README: all listed values are machine-learned estimates of what the stated method would give and should not be cited as calculations or measurements. Some random noise has been added.

With exchange and correlation described by estimated HSE06, the defect binding energy (pair and separate parts all uncharged, positive means bound) for an interstitial Al atom and P occupying one Ge site side by side in Ge (Fd-3m) is about 1.01 eV.
The estimated HSE06 number for the pair dissociation energy (energy needed to split the neutral pair into isolated neutral defects) of substitutional C next to Sb on a host lattice site in Ge is 0.41 eV.
If you need the pair binding strength (energy by which the neutral pair lies below its separate neutral constituents) for an extra Ag atom between lattice sites paired with substitutional Al on the Si site at nearest-neighbour distance in Si, estimated HSE06 gives 1.5 eV.
For a system consisting of the 1NN complex of the Ta_Si substitutional defect with the S_Ge substitutional defect in SiGe, ordered as zinc blende (the real alloy is random) (remark: all defects neutral), the estimated HSE06 binding energy is 1.2 eV.
The estimated HSE06 data give the neutral binding energy (referenced to the two isolated neutral defects, positive if pairing is favoured) for SiGe (F-43m) with Re at a site normally held by Si sitting right next to a single Zn atom replacing Ge as 0.1 eV.
For a vacant site bordered by one Al in substitutional positions in silicon with the Au interstitial attached (remark: all defects neutral), estimated HSE06 gives the stepwise interstitial binding energy as 4.8 eV.
